Compound; Symmetry; Theory; Remark; Predicted spin-orbit-corrected direct band-gap energy [eV]
Bi(SH)S; R3; ML-r2SCAN+rVV10; -; 1.42
VTlF₆; R3̄m, no. 166; ML-HSE06; -; 3.94
VURbS₆; P312, no. 149; ML-HSE06; -; 1.43
AuBr₂; P1̄, no. 2; ML-HSE06; -; 1.34
(NH4)4(HTeOF3)(HTeSeO5F3)(SeO4); P1; ML-HSE06; -; 5.84
TlCu2AsF6; R-3; ML-HSE06; -; 2.90
AgLiF₆; R3̄, no. 148; ML-r2SCAN+rVV10; -; 2.01
Cs₄SiSe₂S₂; Fmm2, no. 42; ML-HSE06; -; 3.52
TaBi₂LaO₇; Cmcm, no. 63; ML-r2SCAN; -; 2.07
TmRhBr₆; C2, no. 5; ML-HSE06; 4f levels left out; 2.82
ZrMgLi₂S₄; I4̄m2, no. 119; ML-r2SCAN; -; 0.87
C₃H₁₀Cl₅Zn₂N; P2₁, no. 4; ML-HSE06; -; 6.25
KS₂SbO₈; P1̄, no. 2; ML-HSE06; -; 5.45
Mg₄NaSbO₇; P6₃mc, no. 186; ML-r2SCAN; -; 3.64
AgZn₈H₁₆N₇F₈; P1̄, no. 2; ML-r2SCAN+rVV10; -; 2.76
Ag₃Tl₂Li₃Te₄; P1, no. 1; ML-HSE06; -; 1.24
BAlZrO₅; C2/c, no. 15; ML-HSE06; -; 5.77
BiI₃; P3̄c1, no. 165; ML-HSE06; -; 1.73
K2GeSe3O12; R-3m; ML-HSE06; -; 3.28
C7H5NO5Bi; P21/c; ML-HSE06; -; 3.71
Ga2SnTe4; Cccm; ML-HSE06; -; 1.05
AuAgCs₄As₂; C2/m, no. 12; ML-r2SCAN+rVV10; -; 1.17
CsTa3S6(TeS3)2; Pbcm; ML-HSE06; -; 1.92
Sr₄Si₆BiTeC₃N₁₃; P4/nmm, no. 129; ML-r2SCAN+rVV10; -; 1.48
Ir₂HfSr₃O₉; P6₃/mmc, no. 194; ML-HSE06; -; 1.47
Zn₃PI₃; Pm, no. 6; ML-r2SCAN+rVV10; -; 2.15
K3Ac2BiTe6; C2/m; ML-HSE06; -; 2.16
SnSeO; C2/m, no. 12; ML-r2SCAN+rVV10; -; 0.97
Ca₃AgSbPbS₆; P1̄, no. 2; ML-r2SCAN+rVV10; -; 1.08
Ta₄Tm₃Ba₈Sb₃O₃₀; P2₁/c, no. 14; ML-HSE06; 4f levels left out; 5.25
Ta₈Ra₃BaO₂₄; P1, no. 1; ML-r2SCAN; -; 3.25
Sn₂AgYTe₄; P2₁/m, no. 11; ML-HSE06; -; 1.04